Rough figures, taken from calculations and perturbed at random

Task: estimate the approximate DFT-r2SCAN result for As migration by the interstitial mechanism in HfO2 (P21/c) (monoclinic, charge +3).
Answer: migration barrier (along [1 0 1]) 3.84 eV